Rough figures, taken from calculations and perturbed at random.

Estimated pair binding energy ((V_Zn-V_Zn)′′′ from V_Zn′′ + V_Zn′, energy cost of separating the pair) for a zinc divacancy (VZn–VZn) in InGaZnO4 (P2/m, No. 10, ordered alloy phase) (remark: v_Zn–v_Zn can rearrange into a lower defect) (approximate DFT (r2SCAN)): about -0.60 eV.
The short answer is that the approximate DFT (r2SCAN) vacancy–solute binding energy (positive values indicate attraction) for vacancy-mediated Zr diffusion on the Ta sublattice in bcc Ta is 0.52 eV.
We consider an indium arsenide/Al0.0625Ga0.9375As0.0625Sb0.9375 heterostructure (substrate: GaSb(001)), for which the approximate HSE06 + SOC valence band offset (first layer relative to the second layer) is about -0.7 eV.
For the valence band offset (film relative to the substrate) of yttrium fluoride (010) on SrBi2O4(100), approximate r2SCAN+rVV10 with HSE06 band edges yields about -5.3 eV.
The approximate DFT (r2SCAN) result for the energy at the Sb site in the seventh atomic layer of GaSb relative to the main interface site of P in place of Sb at the interface of InAs on GaSb(001) (1.33×10¹⁴ per cm²) is 0.13 eV.
If approximate r2SCAN+rVV10 with HSE06 band edges is used for a vertical gallium(II) sulfide/In2Se3-oct heterostructure of monolayers, the resulting conduction band offset (top layer relative to the bottom layer) is 1.90 eV.
For the interfacial segregation energy relative to bulk GaAs of a substitutional Be impurity (Al or Ga site) at the Al0.25Ga0.75As/GaAs(001) interface (incorporated dose: 0.78x10^14 at/cm2), approximate DFT (r2SCAN) yields about 0.08 eV.
We consider C on N's site next to a vacancy of O in Si2N2O (Cmc21), for which the approximate DFT (r2SCAN) E_rel (lowest found at r = 3.89 Å, q = +1, zero at the nearest pair) is about 1.76 eV.
Approximate PBE0 predicts the E(3+/2+) - E_VBM for N incorporated on the O sublattice adjacent to Si incorporated on the Al sublattice (NO–SiAl) in alpha-Al2O3 (R-3c, No. 167) to be 0.81 eV.
The predicted conduction band offset (top layer relative to the bottom layer) for a vertical carbon monofluoride/cadmium iodide heterostructure of monolayers, using approximate r2SCAN+rVV10 with HSE06 band edges, is about -0.74 eV.
The table lists the approximate r2SCAN+rVV10 interface separation energy for chromium aluminum carbide (10-10) on zinc germanium arsenide (101) (remark: this method failed a lab check: work of separation) as about 1.74 J/m^2.
The approximate r2SCAN+rVV10 with HSE06 band edges result for the conduction band offset (top layer relative to the bottom layer) of SnS2 on ZrNCl is -0.6 eV.
This section concerns As for Si in plane 4 (site 1, with 4 Si as neighbours) at a contact of amorphous Co0.50Si0.50 on Si, sample 1, whose segregation energy E_seg from the bulk in approximate r2SCAN (Ansatz, on VASP's structure) is about -0.71 eV.
Approximate hybrid DFT (HSE06) predicts the segregation energy relative to bulk germanium for the Ge/Si(110) heterojunction with S on an interfacial Ge or Si site (incorporated dose: 1.59x10^14 at/cm2) to be about 0.05 eV.
Next is a film of platinum silicide (101) on lutetium oxide (110) (remark: this method failed a lab check: a barrier's change between two metals on one substrate), where approximate r2SCAN+rVV10 with HSE06 band edges puts the p-SBH at 3.03 eV.
Next is Sb substituting for Ge in plane 4 (site 3, 1 Ge and 3 Si neighbors) at the a-Ti0.50(Si,Ge)0.50/Si0.5Ge0.5 interface, sample 6, where approximate HSE06 + SOC puts the change in n-type Schottky barrier height at about -0.75 eV.
Turning to Zr migration by the interstitial mechanism in SiC (F-43m, 3C, charge +2) (remark: If the spin changes on the way, to 2 unpaired electrons, the barrier in r2SCAN could be as low as 1.84 eV), the approximate hybrid DFT (HSE06) barrier to long-range migration in three dimensions amounts to 2.2 eV.
Within approximate hybrid DFT (HSE06), the metastable E(3+/2+) - E_VBM for a vacancy on the O sublattice adjacent to a H interstitial defect (V_O–H_i) in ZnO comes to 1.50 eV.
